Estimates for ideal, clean interfaces

compound	method	W_sep [J/m²]
L12 NbRh3 (100) on fcc Pd (100)	ML-predicted r2SCAN+rVV10	5.93